These calculated values have been blurred a little, so none is exact.

Entry for monolayer SnSe₂ stacked on monolayer CdPSe₃: approximate r²SCAN+rVV10 with HSE06 band edges band offset CBM(top layer) − CBM(bottom layer) = about -1.4 eV.
For the band offset VBM(bottom layer) − VBM(top layer) of monolayer ZrSeS stacked on monolayer HfS₂ (remark: this method failed a lab check: barrier for holes), approximate r²SCAN+rVV10 with HSE06 band edges yields -1.08 eV.
In this work, the band offset VBM(first layer) − VBM(second layer) for a GaSb/Zn₀.₆₂₅Mg₀.₃₇₅Se₀.₁₈₇₅Te₀.₈₁₂₅ heterostructure, pseudomorphic on GaSb(110) at the approximate HSE06 + SOC level is about 1.40 eV.
For interstitial oxygen at the interface of Si₀.₅Ge₀.₅ grown on (001)-oriented germanium (1.55×10¹⁴ per cm²) (remark: the alloy is an ordered stand-in), we find the approximate DFT-r2SCAN partition energy in Si₀.₅Ge₀.₅ relative to Ge to be -1.64 eV.
Evaluating the Schottky barrier to the valence band for a largely disordered TlZr gate on a-Al₂O₃, with 4.5 O/nm² at the interface (remark: a learned potential made the glass; doubtful) with approximate r²SCAN with HSE06 band edges gives 4.41 eV.
For Te vacancy in zinc-blende CdTe (F-43m), the approximate DFT-r2SCAN (+2/0) thermodynamic transition level above the valence band edge is about 0.34 eV.
Note that the approximate DFT-HSE06 binding energy (energy released on pairing) for neutral pair from neutral constituents for Sr on Hf's site next to a vacancy of O in HfO2 (Pca21) is 7.5 eV.
The approximate DFT-r2SCAN data give the migration barrier for 3D percolation for Niᵢ diffusion in bixbyite Sc₂O₃ (Ia3̄, 2+ charge state, unpaired electrons: 2) as about 1.71 eV.
